Estimates for ideal, clean interfaces

We ran ML-estimated r2SCAN+rVV10 on the Rb2TeCl6(100)/KBiS2(11-20) interface and found that its work of separation is 0.35 J/m^2.